# ML estimates (not simulated directly)

With ML-r²SCAN+rVV10, we obtain for MgCd2Te2Se (Cmc21) (at 300 K) a median mean free path (MFP) of heat-conducting phonons of 130 nm. Calculations on orthorhombic SrMg2NiMoF12 (Cmm2, #35) (at 300 K) with ML-r²SCAN+U yield a median mean free path (MFP) of heat-conducting phonons of 5.8 nm. With ML-r²SCAN+U, we obtain for PCrF6 (P-1) (at 300 K) a median mean free path (MFP) of heat-conducting phonons of 11.1 nm. With ML-r²SCAN+rVV10, we obtain for CaZn4Te5 (Cmmm) (at 300 K) a median mean free path (MFP) of heat-conducting phonons of 17.8 nm. Calculations on triclinic Ba7MgMn6P2O23 (P-1, #2) (at 300 K) with ML-r²SCAN+U yield a median mean free path (MFP) of heat-conducting phonons of 9.9 nm. With ML-r2SCAN, we obtain for rhombohedral Mg2InPN4 (R-3m, #166) (at 300 K) a median mean free path (MFP) of heat-conducting phonons of 85 nm. With ML-r2SCAN, we obtain for cubic TaNiIn (F-43m, #216) (at 300 K) a median mean free path (MFP) of heat-conducting phonons of 69 nm. With ML-r2SCAN, we obtain for NaZr2(AsO4)3 (R-3c) (at 300 K) a median mean free path (MFP) of heat-conducting phonons of 5.9 nm.